Surrogate-model predictions

RuIn3 (101) grown on cubic HfO2 (110)
functional: ML-r2SCAN+rVV10
work per unit area to separate the interface into two free surfaces: 0.93 J/m²

YOF (01-12) grown on Lu2Si2O7 (110)
functional: ML-r2SCAN+rVV10
work per unit area to separate the interface into two free surfaces: 1.55 J/m²

TaAs2 (20-1) grown on Co2Si (101)
functional: ML-r2SCAN+rVV10
work per unit area to separate the interface into two free surfaces: 3.24 J/m²

Fm-3m Co2MnSi(110) on P4/nmm Ba2OTe(001)
functional: ML-r2SCAN+rVV10
remark: this method failed a lab check: work of separation
work per unit area to separate the interface into two free surfaces: 0.77 J/m²

Ca (100) grown on Rb2O (110)
functional: ML-r2SCAN+rVV10
remark: this method failed a lab check: work of separation
work per unit area to separate the interface into two free surfaces: 0.85 J/m²

InSb (110) grown on NaTmS2 (10-14)
functional: ML-r2SCAN+rVV10
work per unit area to separate the interface into two free surfaces: 0.47 J/m²

TiW (110) [bcc (110)] grown on ScNiBi (110)
functional: ML-r2SCAN+rVV10
remark: this method failed a lab check: work of separation
work per unit area to separate the interface into two free surfaces: 3.5 J/m²

Pm-3m LaB6(111) on P4/mmm PdHg(101)
functional: ML-r2SCAN+rVV10
work per unit area to separate the interface into two free surfaces: 1.85 J/m²

LaZn5 (10-10) grown on SrO (100)
functional: ML-r2SCAN+rVV10
remark: this method failed a lab check: work of separation
work per unit area to separate the interface into two free surfaces: 0.92 J/m²

Tl(0001) on Al2O3(100) (β-gallia structure)
functional: ML-r2SCAN+rVV10
remark: this method failed a lab check: a work of adhesion's change between two substrates
reversible work per unit area to separate the interface into two free surfaces: 0.45 J/m²

Nb (110) grown on RuP2 (010)
functional: ML-r2SCAN+rVV10
remark: this method failed a lab check: work of separation
work per unit area to separate the interface into two free surfaces: 3.91 J/m²

MgAu (111) grown on LaOCl (001)
functional: ML-r2SCAN+rVV10
remark: this method failed a lab check: work of separation
work per unit area to separate the interface into two free surfaces: 0.44 J/m²

VIr3 (111) grown on FePt (101)
functional: ML-r2SCAN+rVV10
work per unit area to separate the interface into two free surfaces: 4.94 J/m²

Si-terminated A15-structured Mo3Si (110) with a Sr (111) overlayer
functional: ML-r2SCAN+rVV10
remark: this method has passed no lab check, and failed one on pairs that react
reversible work per unit area to separate the interface into two free surfaces: 2.03 J/m²

SrSb2O6 (10-12) grown on CaHCl (001)
functional: ML-r2SCAN+rVV10
work per unit area to separate the interface into two free surfaces: 0.6 J/m²

LaBi (100) grown on Ag2O (110)
functional: ML-r2SCAN+rVV10
remark: this method failed a lab check: work of separation
work per unit area to separate the interface into two free surfaces: 1.77 J/m²

Fd-3m ScNi2(110) on P4/mbm Nb3Si2(110)
functional: ML-r2SCAN+rVV10
work per unit area to separate the interface into two free surfaces: 4.72 J/m²

Pm-3m NiAl(110) on Im-3m V(100)
functional: ML-r2SCAN+rVV10
work per unit area to separate the interface into two free surfaces: 3.65 J/m²

P-3m1 TiSe2(0001) on Pm-3m Sc3InN(110)
functional: ML-r2SCAN+rVV10
work per unit area to separate the interface into two free surfaces: 2 J/m²

TaP (001) grown on NiGe (001)
functional: ML-r2SCAN+rVV10
work per unit area to separate the interface into two free surfaces: 4.11 J/m²

TaN (10-11) [P-6m2] grown on Ru2Si (001)
functional: ML-r2SCAN+rVV10
work per unit area to separate the interface into two free surfaces: 4.53 J/m²

ScGe (010) grown on Ru (0001)
functional: ML-r2SCAN+rVV10
work per unit area to separate the interface into two free surfaces: 3.29 J/m²

Ca (100) grown on ThRh3 (110)
functional: ML-r2SCAN+rVV10
work per unit area to separate the interface into two free surfaces: 3.09 J/m²

P-62m TaN(11-20) on P212121 BaGeO3(001)
functional: ML-r2SCAN+rVV10
remark: this method failed a lab check: work of separation
work per unit area to separate the interface into two free surfaces: 0.92 J/m²